- RbAcCoF6 [Pnma]: ML-PBE0 electronic contribution to the dielectric constant 2.23
- AlSi2Se3O [P63/mmc]: ML-HSE06 electronic contribution to the dielectric constant 5.80
- Ti2Cu2Ni6O13 [P2]: ML-r²SCAN r2SCAN high-frequency relative permittivity 9.4
- Ba2Mg2BrF7 [P21/m]: ML-r²SCAN r2SCAN high-frequency relative permittivity 2.50
- Nd3TaO4Cl6 [P63/m]: ML-HSE06 electronic contribution to the dielectric constant 3.78
- KTlBiF6 [P3]: ML-HSE06 electronic contribution to the dielectric constant 2.89
- LiIn2Si2N5 [P2]: ML-r²SCAN r2SCAN high-frequency relative permittivity 5.10
- Al4CON2 [Pmn21]: ML-HSE06 electronic contribution to the dielectric constant 4.26
- Li2SnF6 (lithium hexafluorostannate) [P42/mnm]: ML-r²SCAN0 electronic contribution to the dielectric constant 2.00
- NaMn(SWN)3·3H2O [P-3]: ML-HSE06 electronic contribution to the dielectric constant 5.08
- In2Ge2O7 [C2/m]: ML-r²SCANh electronic contribution to the dielectric constant 3.44
- Sr3Te2Se [P21/c]: ML-HSE06 electronic contribution to the dielectric constant 5.13
- Ca2IrSbO6 [R3]: ML-HSE06 electronic contribution to the dielectric constant 4.55
- SrBaFe(PO4)2 [P-1]: ML-r²SCAN+U and HSE06 electronic contribution to the dielectric constant 2.83
- Cs2SiSe3 [C2/m]: ML-HSE06 electronic contribution to the dielectric constant 3.66
- Na2La2P3O11 [P-1]: ML-HSE06, on the structure from r²SCAN+U electronic contribution to the dielectric constant 2.84